Tl3SiF7(2 1 1) surface (No. 127)
functional: ML-r²SCAN+rVV10
surface energy per unit area: 0.3 J m⁻²

Al0.625Ga0.375As0.9375P0.0625/InP interface, pseudomorphic on GaAs(001)
functional: ML-HSE06+SOC
remark: this method failed a lab check
ΔE_c (InP relative to Al0.625Ga0.375As0.9375P0.0625): -0.5 eV